Estimated by a model fitted to DFT

wurtzite AlN (space group P63mc), Mn on Al's site next to Si on Al's site by ML-predicted DFT-HSE06 -> binding energy of the complex (Mn(Al)^{2+} + Si(Al)^{+} -> (Mn(Al)–Si(Al))^{3+}, positive = bound) -1.09 eV